Approximate values: calculated results with some random noise added.

Here the metastable (3+/2+) charge transition level below the CBM for a Sr substitutional on Zr adjacent to a C substitutional on O (Sr_{Zr}–C_{O}) in monoclinic zirconium dioxide is given by approximate HSE06 as about 3.31 eV.
The entry for the B-on-Al or B-on-Ga substitutional defect at the interface of AlAs on (001) GaAs (at a coverage of 0.78 × 10¹⁴ atoms cm⁻²) records the approximate r²SCAN E(solute at interface) − E(solute in bulk AlAs) as about -0.15 eV.
For the In₀.₅Al₀.₅As₀.₇₅Sb₀.₂₅/In₀.₆₂₅Al₀.₃₇₅As₀.₇₅Sb₀.₂₅ heterojunction, strained to InAs₀.₄₃₇₅P₀.₅₆₂₅ (001), approximate HSE06 + spin-orbit coupling gives the valence-band edge of In₀.₅Al₀.₅As₀.₇₅Sb₀.₂₅ above that of In₀.₆₂₅Al₀.₃₇₅As₀.₇₅Sb₀.₂₅ as about -0.12 eV.
With exchange and correlation described by approximate r2SCAN+rVV10, the work of separation (WoS) for MgTiO₃(10-14)/HgCdO₂(010) is 0.78 J m⁻².
Next is In0.75Al0.25P/In0.25Ga0.75As on GaAs(001), where approximate HSE06 + spin-orbit coupling puts the conduction-band edge of In₀.₂₅Ga₀.₇₅As above that of In₀.₇₅Al₀.₂₅P at -0.47 eV.
If you need the interface segregation energy E_seg with respect to bulk Si for As replacing Ge or Si at the interface between Si₀.₅Ge₀.₅ and the Si(110) substrate (at a coverage of 1.19 × 10¹⁴ atoms cm⁻²) (remark: the alloy is an ordered stand-in), approximate HSE06 gives about 0.02 eV.
In this work, the valence-band edge of MgAl₂Se₄ above that of ZrNI for 1L-ZrNI/1L-MgAl₂Se₄ (remark: this method failed a lab check: barrier for holes) at the approximate r2SCAN+rVV10 with HSE06 band edges level is about -0.5 eV.
Approximate HSE06 predicts the pairing energy for P_{S} (q = -1) + V_{Mo} (q = 0) -> (P_{S}-V_{Mo}) (q = -1) (energy released on pairing) for P on S's site next to a vacancy of Mo in 2H-MoS2 (P63/mmc) (remark: P_S–v_Mo(-1) can rearrange into a lower defect; P_S–v_Mo can rearrange into a lower defect) to be 1.49 eV.
